According to ML-r²SCAN with HSE06 band edges, C on P's site in CdP2 (I4122) (in the growth that favours it most) (remark: further charges may be stable) has a formation energy (E_F = E_g/2) of 2.66 eV.
At the ML-r²SCAN with HSE06 band edges level, Pm on Ca's site in Ca2InTaO6 (P21/c) (in the growth that favours it most) (remark: further charges may be stable) shows a formation energy (E_F = E_g/2) of -0.69 eV.
At the ML model of the study of a defect (r²SCAN, against HSE06's band edges, with one trapped carrier's self-interaction removed) level, N_{Se} in BaBe2Se3 (Fdd2, orthorhombic) (remark: further charges may be stable) shows an energy of formation of the defect with the Fermi energy at the gap centre, in the growth limit that favours it of 1.71 eV.
At the ML model of the study of a defect (r²SCAN, against HSE06's band edges) level, N_{O} in sinhalite (MgAlBO4) (remark: further charges may be stable) shows an energy of formation of the defect with the Fermi energy at the gap centre, in the growth limit that favours it of 1.89 eV.
According to an ML model of the study of a defect (r²SCAN, against HSE06's band edges), interstitial H in Be3CdPo4 (I-42m) (remark: further charges may be stable) has an energy of formation of the defect with the Fermi energy at the gap centre, in the growth limit that favours it of 1.31 eV.
According to ML-r²SCAN with HSE06 band edges, Sc vacancy in ScNbO4 (P2/c) (in the growth that favours it most) (remark: further charges may be stable) has a formation energy (E_F = E_g/2) of 2.63 eV.
According to ML-r²SCAN with HSE06 band edges, O_{i} in FeGaO3 (Pnma, orthorhombic) (under the most favorable growth conditions for the defect) (remark: further charges may be stable) has a formation energy (E_F = E_g/2) of 3.51 eV.
According to ML-r²SCAN with HSE06 band edges, Se_{Te} in Cu2Al2Se3Te (C2, monoclinic) (under the most favorable growth conditions for the defect) (remark: further charges may be stable) has a formation energy (E_F = E_g/2) of -0.06 eV.
According to an ML model of the study of a defect (r²SCAN, against HSE06's band edges), interstitial H in Be2Si2AsP3 (C2) (remark: further charges may be stable) has an energy of formation of the defect with the Fermi energy at the gap centre, in the growth limit that favours it of 1.87 eV.
At the ML-r²SCAN+rVV10 with HSE06 band edges level, Y_{Mg} in MgCd2Te3 (Cc, monoclinic) (under the most favorable growth conditions for the defect) (remark: further charges may be stable) shows a formation energy (E_F = E_g/2) of 0.95 eV.
According to ML-r²SCAN with HSE06 band edges, S on As's site in Ta4Co5As5 (I-4) (in the growth that favours it most) (remark: further charges may be stable) has a formation energy (E_F = E_g/2) of 0.97 eV.
At the ML-r²SCAN+rVV10 with HSE06 band edges level, Ni_{Bi} in Y3Au3Bi4 (I-43d, cubic) (under the most favorable growth conditions for the defect) (remark: further charges may be stable) shows a formation energy (E_F = E_g/2) of 2.41 eV.
At the ML-r²SCAN with HSE06 band edges level, C_{O} in YTaO4 (C2/c, monoclinic) (under the most favorable growth conditions for the defect) (remark: further charges may be stable) shows a formation energy (E_F = E_g/2) of 3.65 eV.
According to an ML model of the study of a defect (r²SCAN, against HSE06's band edges), Na_{i} in In3AlP4 (P-43m, cubic) (remark: further charges may be stable) has an energy of formation of the defect with the Fermi energy at the gap centre, in the growth limit that favours it of 0.91 eV.
According to an ML model of the study of a defect (r²SCAN, against HSE06's band edges), Nb on Zr's site in ZrO2 (Pca21) (remark: further charges may be stable) has an energy of formation of the defect with the Fermi energy at the gap centre, in the growth limit that favours it of 0.10 eV.
At the ML model of the study of a defect (r²SCAN+rVV10, against HSE06's band edges) level, Ti_{Cu} in Cu2InAlTe4 (I-4, tetragonal) (remark: further charges may be stable) shows an energy of formation of the defect with the Fermi energy at the gap centre, in the growth limit that favours it of 1.93 eV.
According to an ML model of the study of a defect (r²SCAN, against HSE06's band edges, with one trapped carrier's self-interaction removed), P on S's site in WS2 (P31m) (remark: further charges may be stable) has an energy of formation of the defect with the Fermi energy at the gap centre, in the growth limit that favours it of 0.45 eV.
According to ML-r²SCAN with HSE06 band edges, Va_{Te} in MgTe (P6_3mc, hexagonal) (under the most favorable growth conditions for the defect) (remark: further charges may be stable) has a formation energy (E_F = E_g/2) of 1.91 eV.
According to ML-r²SCAN with HSE06 band edges, N_{Te} in RhGeTe (Pbca, orthorhombic) (under the most favorable growth conditions for the defect) (remark: further charges may be stable) has a formation energy (E_F = E_g/2) of 4.94 eV.
According to ML-r²SCAN with HSE06 band edges, Mg_{In} in Cu2In2SeS3 (C2, monoclinic) (under the most favorable growth conditions for the defect) (remark: further charges may be stable) has a formation energy (E_F = E_g/2) of 0.43 eV.
At the ML model of the study of a defect (r²SCAN, against HSE06's band edges) level, N_{O} in Ca2YSbO6 (P2_1/c, monoclinic) (remark: further charges may be stable) shows an energy of formation of the defect with the Fermi energy at the gap centre, in the growth limit that favours it of 2.96 eV.
At the ML-r²SCAN with HSE06 band edges level, La_{Hg} in CuHg2NiO4 (P2/c, monoclinic) (under the most favorable growth conditions for the defect) (remark: further charges may be stable) shows a formation energy (E_F = E_g/2) of 2.20 eV.
According to an ML model of the study of a defect (r²SCAN, against HSE06's band edges), Cr_{Al} in GaAlAsP (R3m, rhombohedral) (remark: further charges may be stable) has an energy of formation of the defect with the Fermi energy at the gap centre, in the growth limit that favours it of 1.46 eV.
At the ML-r²SCAN+rVV10 with HSE06 band edges level, Ge on Se's site in Ge2Se3 (C2) (in the growth that favours it most) (remark: further charges may be stable) shows a formation energy (E_F = E_g/2) of 1.38 eV.